- La8V7WO32 (space group No. 1): ML-r2SCAN meta-GGA highest zone-center longitudinal optical phonon frequency 934 cm-1